Surrogate-model predictions for real and hypothetical materials (not calculations).

When Sr2ZnAsN (P21/m) is calculated with ML-DFT (r2SCAN) (remark: without LO-TO splitting), the maximum zone-center phonon frequency (no LO-TO splitting) is 602 1/cm.